Crystal  Theory  Remark  Interface separation energy [J m-2]
P21/c TaON(11-1) on P-3m1 Sc2C(0001)  ML-r2SCAN+rVV10  this method failed a lab check  3.24
R-3m RbTbS2(10-14) with a Fd-3m Si(100) overlayer  ML-r2SCAN+rVV10  this method failed a lab check  0.92
C2/c BiVO4(010) on Pm-3m SrTiO3(100), fit 2  ML-r2SCAN+rVV10  this method failed a lab check  1.36
Fm-3m Cu(111) with a Pm-3m NdHg(111) overlayer, lattice match 4  ML-r2SCAN+rVV10  this method failed a lab check  2.36
Pbcn W2C(010) on P-3m1 Ti2O(01-11)  ML-r2SCAN+rVV10  this method failed a lab check  4.57
R-3m KHoS2(0001) with a P42/mnm TiO2(110) overlayer  ML-r2SCAN+rVV10  this method failed a lab check  0.46
Pm-3m ErMg(110) with a Cmce Ga(001) overlayer  ML-r2SCAN+rVV10  this method failed a lab check  2.41
P4/nmm BaHI(001) with a F-43m ZnS(100) overlayer  ML-r2SCAN+rVV10  this method failed a lab check  0.41
C2/m AlNbO4(001) with an I41/amd Sn(110) overlayer, lattice match 2  ML-r2SCAN+rVV10  this method failed a lab check  0.33
Fd-3m HfMo2(110) on P21 HfZrO4(001) [ferroelectric hafnia (100)]  ML-r2SCAN+rVV10  this method failed a lab check  2.80
Im-3m Na(100) on P-3m1 CaZn2As2(0001)  ML-r2SCAN+rVV10  this method failed a lab check  0.79
I-42d CuAlTe2(110) with a Pn-3m Ag2O(110) overlayer  ML-r2SCAN+rVV10  this method failed a lab check  1.51
R-3m BaTiF6(01-12) with a F-43m CdS(110) overlayer  ML-r2SCAN+rVV10  this method failed a lab check  0.41
P4/nbm BaAl2Te4(100) with an Ia-3 AgSbF6(100) overlayer  ML-r2SCAN+rVV10  this method failed a lab check  0.54
Pnma SrIn2O4(100) with a Fm-3m Ag(110) overlayer, lattice match 2  ML-r2SCAN+rVV10  this method failed a lab check  1.46
C2/m MnPS3(001) with a P-6m2 NbN(10-11) overlayer  ML-r2SCAN+rVV10  this method failed a lab check  2.28
I4/mmm Ba2ZnN2(001) with a P6/mmm SrPd5(10-10) overlayer  ML-r2SCAN+rVV10  this method failed a lab check  1.88
I4/mmm In(101) with a P21/c ZnAs2(100) overlayer  ML-r2SCAN+rVV10  this method failed a lab check  0.76
Fm-3m HfN(100) with a Pm-3m TiRe(100) overlayer  ML-r2SCAN+rVV10  this method failed a lab check  5.56
P42/mnm MgF2(101) with a F-43m ZnS(100) overlayer, lattice match 2  ML-r2SCAN+rVV10  this method failed a lab check  0.56
P4/mbm YB4(100) with a Cmcm ZrSi2(021) overlayer  ML-r2SCAN+rVV10  this method failed a lab check  2.40
Fm-3m K2PtCl6(110) with a C2/m Nb2Se(100) overlayer  ML-r2SCAN+rVV10  this method failed a lab check  1.03
I-43d Bi4Si3O12(110) with a Fm-3m Au(100) overlayer  ML-r2SCAN+rVV10  this method failed a lab check  0.62
Fm-3m Ag(111) with a P-3m1 ZrS2(0001) overlayer, lattice match 4  ML-r2SCAN+rVV10  this method failed a lab check  0.90